Rb(H₃PO₄)(H₂PO₄) [P2₁/c] / ML-r²SCAN / energy of zero-point lattice vibrations: 152 meV/atom
C₆H₄RhBi₅ [P1̄] / ML-r2SCAN+rVV10 / E-modulus: 35 GPa
P₂O₅ [C2/m] / ML-HSE / predicted direct gap E_g,dir with spin-orbit coupling included: 7.3 eV
ScAg11Ir [C2/m] / ML-r²SCAN / average sound speed v_avg: 2.0 km s⁻¹
Ca₂H₃Br [P3̄m1] / ML-r²SCAN / mean longitudinal optical phonon energy: 76 meV
InGaO3 [R-3], Sn on In's site, in the growth that favours it most / ML-r2SCAN with HSE06 band edges (remark: further charges may be stable) / E_form at the VBM (q = +1): -3.1 eV
K₃TaS₄ [Pnma] / ML-r2SCAN+rVV10 / hole effective mass along the c axis: 5 m₀
Sr₂NiN₂ [I4/mmm] / ML-r²SCAN / vibrational contribution to the free energy at 298 K: 6 meV/atom
SbAtBr₂ [C2/m] / ML-r2SCAN+rVV10 shifted to the HSE06 gap / predicted blueshift of the absorption onset from the bandgap: 0.25 eV
Ba₂Ni₃(SO₃)₆ [P2₁/c] / ML-r2SCAN+U / longitudinal sound velocity: 4.9 km s⁻¹
Bi₂Mo₂O₇ [I4₁/a] / ML-r2SCAN+U / vibrational contribution to the free energy at 600 K: -81 meV/atom
R-3m TlBiS2(0001) on P212121 BeO2H2(001) / ML-r2SCAN+rVV10 / interface dipole potential: 0.1 eV
Sr₃Ni₅ [Fdd2] / ML-r²SCAN / interband part of Im ε(ω) at a photon energy of 1.5 eV: 21
CaGeSe2 [Pm] / ML-r²SCAN / highest polar longitudinal optical phonon frequency: 256 cm^-1
CaSnWO6 [P312] / ML-r2SCAN shifted to the HSE06 gap / optical absorption coefficient for vertical transitions at a wavelength of 589 nm: 0 per μm
TiCrSi [P4/nmm] / ML-r²SCAN / λ_dip (reflectance): 484 nm